Estimates for ideal, clean interfaces

At the surrogate r2SCAN+rVV10 level, orthorhombic V<sub>2</sub>B<sub>3</sub> (111)/P-AuBr (001) (remark: this method failed a lab check: work of separation) shows an ideal work of separation of 0.64 J m-2. At the surrogate r2SCAN+rVV10 level, ilmenite-type CaSnO<sub>3</sub> (01-12)/trigonal Li<sub>2</sub>CeN<sub>2</sub> (0001) shows an ideal work of separation of 1.12 J m-2. According to surrogate r2SCAN+rVV10, I-42d AgAlTe2(110) on P-3m1 Li2CeP2(0001) has an ideal work of separation of 0.39 J m-2. At the surrogate r2SCAN+rVV10 level, P21/m TiS3(001) on F-43m CdSe(110) shows an ideal work of separation of 0.24 J m-2. According to surrogate r2SCAN+rVV10, cubic ScSe (100)/cubic GaAs (100) (remark: this method failed a lab check: work of separation) has an ideal work of separation of 1.24 J m-2. At the surrogate r2SCAN+rVV10 level, cubic Pd<sub>13</sub>Te<sub>3</sub> (100)/cubic ZrRh<sub>3</sub> (100) shows an ideal work of separation of 3.93 J m-2. At the surrogate r2SCAN+rVV10 level, cubic SrMg (100)/orthorhombic Nb<sub>2</sub>B<sub>3</sub> (010) shows an ideal work of separation of 2.39 J m-2. At the surrogate r2SCAN+rVV10 level, Fm-3m Pt(111) on Pm-3m LaPd3(110) shows an ideal work of separation of 3.43 J m-2. According to surrogate r2SCAN+rVV10, cubic YIr<sub>2</sub> (111)/tetragonal Sr<sub>2</sub>TiO<sub>4</sub> (001) (remark: this method failed a lab check: work of separation) has an ideal work of separation of 1.37 J m-2. At the surrogate r2SCAN+rVV10 level, tetragonal TaO<sub>2</sub> (110)/monoclinic Ca<sub>3</sub>V<sub>2</sub>O<sub>8</sub> (201) (remark: this method failed a lab check: work of separation) shows an ideal work of separation of 1.25 J m-2. At the surrogate r2SCAN+rVV10 level, cubic La (111)/tetragonal TaO<sub>2</sub> (100) shows an ideal work of separation of 1.97 J m-2. According to surrogate r2SCAN+rVV10, Pm-3m PaIr3(110) on Fd-3m ZnGa2O4(100) (remark: this method failed a lab check: work of separation) has an ideal work of separation of 3.76 J m-2. At the surrogate r2SCAN+rVV10 level, the BaWO<sub>4</sub> (001)/Au (001) interface (remark: this method failed a lab check: a work of adhesion's change between two substrates) shows an ideal work of separation of 0.54 J m-2. At the surrogate r2SCAN+rVV10 level, Pm-3m LaSn3(100) on I4/m Ta4N5(001) shows an ideal work of separation of 2.02 J m-2. According to surrogate r2SCAN+rVV10, Pm-3m MgAg(100) on Pca21 HfO2(100) (remark: this method failed a lab check: work of separation) has an ideal work of separation of 1.25 J m-2. According to surrogate r2SCAN+rVV10, the VB (111)/Ni (001) interface (remark: this method has passed no lab check, and failed one on pairs that react) has an ideal work of separation of 4.86 J m-2. According to surrogate r2SCAN+rVV10, orthorhombic Sb<sub>2</sub>S<sub>3</sub> (101)/tetragonal BaTe<sub>3</sub> (001) has an ideal work of separation of 0.39 J m-2. At the surrogate r2SCAN+rVV10 level, trigonal Hf<sub>2</sub>N<sub>2</sub>S (0001)/zinc-blende AlSb (110) shows an ideal work of separation of 0.62 J m-2. According to surrogate r2SCAN+rVV10, tetragonal Hf<sub>3</sub>Ge (100)/cubic ZrB<sub>12</sub> (100) has an ideal work of separation of 5.31 J m-2. According to surrogate r2SCAN+rVV10, cubic YbHg (111)/fluorite CaF<sub>2</sub> (111) (remark: this method failed a lab check: work of separation) has an ideal work of separation of 0.67 J m-2. According to surrogate r2SCAN+rVV10, tetragonal PrOI (001)/SiO<sub>2</sub> (100) [P4<sub>1</sub>2<sub>1</sub>2] has an ideal work of separation of 0.57 J m-2. According to surrogate r2SCAN+rVV10, tetragonal TiH<sub>2</sub> (101)/orthorhombic Zn<sub>2</sub>SnO<sub>4</sub> (011) [spinel (111)] (remark: this method failed a lab check: work of separation) has an ideal work of separation of 2.55 J m-2. At the surrogate r2SCAN+rVV10 level, rhombohedral RbLuSe<sub>2</sub> (11-20)/rhombohedral KErS<sub>2</sub> (0001) shows an ideal work of separation of 0.41 J m-2. At the surrogate r2SCAN+rVV10 level, orthorhombic RuB<sub>2</sub> (100)/cubic DyH<sub>2</sub> (111) shows an ideal work of separation of 2.62 J m-2. According to surrogate r2SCAN+rVV10, tetragonal CuMnAs (100)/cubic PdCu<sub>3</sub> (100) has an ideal work of separation of 2.79 J m-2. At the surrogate r2SCAN+rVV10 level, rhombohedral Y<sub>2</sub>C (0001)/C15 YPt<sub>2</sub> (110) shows an ideal work of separation of 3.13 J m-2. At the surrogate r2SCAN+rVV10 level, β-BaB<sub>2</sub>O<sub>4</sub> (11-20)/rhombohedral RbHoS<sub>2</sub> (0001) shows an ideal work of separation of 0.68 J m-2. According to surrogate r2SCAN+rVV10, P63/mmc SrIn2P2(0001) on R-3m GeSb2Te4(0001) has an ideal work of separation of 1.06 J m-2. According to surrogate r2SCAN+rVV10, fcc Ni (100)/cubic Pd<sub>3</sub>Sn (100) has an ideal work of separation of 3.88 J m-2. At the surrogate r2SCAN+rVV10 level, R-3m TlErS2(0001) on R-3m Ba2NF(01-12) shows an ideal work of separation of 1.08 J m-2. According to surrogate r2SCAN+rVV10, trigonal Ag<sub>2</sub>F (10-10)/orthorhombic Pd<sub>3</sub>Te<sub>2</sub> (010) has an ideal work of separation of 1.32 J m-2. According to surrogate r2SCAN+rVV10, cubic SrTl (110)/cubic YPt<sub>3</sub> (100) has an ideal work of separation of 3.15 J m-2.